Machine-learning estimates, not calculations

Within ML-r²SCAN+rVV10, NbRh3(100)/ZrB2(0001) is found to have a work of separation of 5.84 J/m².

Within ML-r²SCAN+rVV10, LaGaO3(001)/Ga2AsP(112) [zincblende (110)] is found to have a work of separation of 1.55 J/m².

Within ML-r²SCAN+rVV10, Ti2O3(01-12)/Fe(110) is found to have a work of separation of 2.9 J/m².

Within ML-r²SCAN+rVV10, Ni3P(110)/Rb2P3(111) (remark: this method failed a lab check: work of separation) is found to have a work of separation of 1.06 J/m².

NbIr3(110)/CdTe(110) was studied in ML-r²SCAN+rVV10 (remark: this method failed a lab check: work of separation), where its work of separation equals 2.23 J/m².

Zr2Ni(110)/TaBO4(110) was studied in ML-r²SCAN+rVV10 (remark: this method failed a lab check: work of separation), where its work of separation equals 3.2 J/m².

Zr2Ni(101)/Cr2AlC(0001) was studied in ML-r²SCAN+rVV10, where its work of separation equals 4.32 J/m².

Mo5Si3(110)/fcc Co(100) was studied in ML-r²SCAN+rVV10, where its work of separation equals 4.74 J/m².

Within ML-r²SCAN+rVV10, FeAl6(001)/AlGaN2(010) [wurtzite (10-10)] (remark: this method failed a lab check: work of separation) is found to have a work of separation of 2.25 J/m².

RuB2(100)/CaMg2Sb2(0001) was studied in ML-r²SCAN+rVV10 (remark: this method failed a lab check: work of separation), where its work of separation equals 1.7 J/m².

Within ML-r²SCAN+rVV10, NiTiO3(10-11)/GeF2(101) is found to have a work of separation of 1.52 J/m².

ZrC(100)/TmOI(001) was studied in ML-r²SCAN+rVV10 (remark: this method failed a lab check: work of separation), where its work of separation equals 0.4 J/m².